# Predictions of a model fitted to DFT for possibly hypothetical materials

Er2ZnMg (space group P4/mmm), (113) face by an ML model of the study of adsorption in HSE06+D4 (starting from r2SCAN's structures) → energy change on fluorine adsorption using the HSE06 hybrid functional with Grimme's D4 dispersion -3.18 eV
In2BiTe (space group P-3m1), (0001) face by ML-r²SCAN → energy of adsorption of CO (r²SCAN meta-GGA) -0.09 eV